crystal & space group & functional & result \\
\hline
rhombohedral YRhN$_2$ & R$\bar{3}$m & ML-r2SCAN meta-GGA & bulk modulus 227 GPa \\
monoclinic In$_2$TiTa$_2$S$_6$ & C2/m & ML-r2SCAN meta-GGA & plasma frequency 2.5 eV \\